This document contains no calculations or measurements, only machine-learned estimates of what each named method would give. Some random noise has been added.

For Ru at an interstitial site at the buried interface of In-covered Si(110) (remark: an idealized interface), the solute segregation energy (energy with the dopant at its preferred interface site less that with it in the semiconductor) expected from ML-predicted r2SCAN is -1.8 eV.
System: the Au_i defect at the NbS (relaxed from COD 1539266)/Si(001) interface (remark: an idealized interface); functional: ML-predicted r2SCAN; segregation energy (best interface site versus semiconductor bulk, negative values favour pile-up): about -2.7 eV.
Using ML-predicted r2SCAN, we find that the segregation energy for Mg at a site normally held by Si placed at the amorphous Ga0.9Al0.1O1.5-on-Si(001) interface (remark: an idealized interface; a learned potential made the glass) is -0.4 eV.
Applied to the Sc interstitial located at the Si(110)/W (bcc) boundary (remark: an idealized interface), ML-predicted r2SCAN gives the interface segregation energy as -2.3 eV.
For the segregation energy (negative when the best interface site is more stable than a site inside the semiconductor) of substitutional Te on the Si site at the buried interface of TaV2-covered Si(110) (remark: an idealized interface), ML-predicted r2SCAN yields -2.1 eV.
